# Learned estimates of DFT results for materials that may not exist (not simulated directly)

[ML-DFT-r2SCAN] Sn2In2O7 [Fd-3m]: predicted band gap volume deformation potential = -6.39 eV
[ML-r²SCAN+rVV10] C6H12Br2GeSe2 [Cmc2_1]: predicted band gap volume deformation potential = 1.84 eV
[ML-DFT-r2SCAN] MoSm2Rb2O7 [R-3c] (remark: 4f levels left out): predicted band gap volume deformation potential = 0.14 eV
[ML-DFT-r2SCAN] SrCu2O3 [Cmmm]: predicted band gap volume deformation potential = -0.26 eV
[ML-r²SCAN+U] Cr2CoSiO5 [P21]: predicted band gap volume deformation potential = 0.89 eV
[ML-DFT-r2SCAN] In4FeZnS8 [F-43m]: predicted band gap volume deformation potential = 0.00 eV
[ML-DFT-r2SCAN] TlSbBrF3 [I-42m]: predicted band gap volume deformation potential = 1.28 eV
[ML-DFT-r2SCAN] CaCP2O8 [C2/m]: predicted band gap volume deformation potential = -0.67 eV
[ML-DFT-r2SCAN] Pd2NiO5 [C2/c]: predicted band gap volume deformation potential = -1.38 eV
[ML-r²SCAN+rVV10] In2Br3Cl3 [R-3]: predicted band gap volume deformation potential = 0.54 eV
[ML-r²SCAN+U] SrPtCr2O8 [C2/m]: predicted band gap volume deformation potential = 0.91 eV
[ML-r²SCAN+rVV10] CaCuScTe2S [Cmcm]: predicted band gap volume deformation potential = 2.51 eV
[ML-DFT-r2SCAN] Ba3Zn13In2Ga2O22 [P1]: predicted band gap volume deformation potential = -2.24 eV
[ML-r²SCAN+U] MoTaBa2O6 [Fm-3m]: predicted band gap volume deformation potential = 4.48 eV
[ML-r²SCAN+rVV10] InCaAgS3 [Cm]: predicted band gap volume deformation potential = -1.31 eV
[ML-r²SCAN+rVV10] Sn2Be2SbP3 [Cmcm]: predicted band gap volume deformation potential = 1.99 eV
[ML-r²SCAN+rVV10] BiAgTeS [P6_3mc]: predicted band gap volume deformation potential = -1.64 eV
[ML-r²SCAN+rVV10] NbSbF10 [P-1]: predicted band gap volume deformation potential = 0.32 eV
[ML-DFT-r2SCAN] CaSnSO6 [P312]: predicted band gap volume deformation potential = -5.24 eV
[ML-r²SCAN+rVV10] SrYCuTeS2 [Cmcm]: predicted band gap volume deformation potential = -0.58 eV
[ML-r²SCAN+rVV10] HoAgTe2 [P-421m] (remark: 4f levels left out): predicted band gap volume deformation potential = 1.48 eV
[ML-DFT-r2SCAN] Cr3Ga2O12 [Fddd]: predicted band gap volume deformation potential = -0.21 eV
[ML-r²SCAN+rVV10] potassium octahydridotriborate [Pmn2_1]: predicted band gap volume deformation potential = 1.75 eV
[ML-r²SCAN+U] MnAs2S4 [I-4]: predicted band gap volume deformation potential = 2.11 eV
[ML-DFT-r2SCAN] Cd2ZnLu6S12 [Cmc2_1]: predicted band gap volume deformation potential = 2.91 eV
[ML-DFT-r2SCAN] ZrCuN2 [R-3m]: predicted band gap volume deformation potential = 1.61 eV
[ML-r²SCAN+rVV10] boron diselenide [P-1]: predicted band gap volume deformation potential = 1.82 eV
[ML-DFT-r2SCAN] rubidium calcium hydride [P6_3/mmc]: predicted band gap volume deformation potential = -0.09 eV
[ML-r²SCAN+rVV10] C27H29NO6S [P1]: predicted band gap volume deformation potential = 0.70 eV
[ML-r²SCAN+rVV10] P12Cl14Br2I4N2Pb [P2_1/c]: predicted band gap volume deformation potential = 0.62 eV
[ML-DFT-r2SCAN] Sr3MnTe3Pt2O18 [P-1]: predicted band gap volume deformation potential = -0.73 eV